{"formula": "junction between In0.375Al0.4375Ga0.1875As and MgS0.5625Se0.4375, pseudomorphic on GaAs(001)", "xc": "ML-HSE06 + spin-orbit coupling", "remark": "this method failed a lab check", "valence band offset ΔE_v (positive if lower in MgS0.5625Se0.4375) [eV]": 2.03}
{"formula": "junction between GaAs0.875P0.125 and In0.5Al0.1875Ga0.3125P, pseudomorphic on GaAs(001)", "xc": "ML-HSE06 + spin-orbit coupling", "remark": "this method failed a lab check", "valence band offset ΔE_v (positive if lower in In0.5Al0.1875Ga0.3125P) [eV]": 0.54}
{"formula": "junction between In0.1875Ga0.8125As0.9375Sb0.0625 and In0.625Ga0.375As, pseudomorphic on InP(001)", "xc": "ML-HSE06 + spin-orbit coupling", "remark": "this method failed a lab check", "valence band offset ΔE_v (positive if lower in In0.625Ga0.375As) [eV]": 0.13}
{"formula": "junction between Si0.375Ge0.625 and Hg0.5Zn0.5S, pseudomorphic on InP(001)", "xc": "ML-HSE06 + spin-orbit coupling", "remark": "this method failed a lab check", "valence band offset ΔE_v (positive if lower in Hg0.5Zn0.5S) [eV]": 1.14}